Calculated results with some random noise added

Compound, Case, Theory, Pair binding energy for a Fermi level at the conduction band's bottom [eV]
monoclinic HfO2, 1NN complex of an extra H atom between lattice sites with Ca at a site normally held by Hf, approximate HSE06, -0.7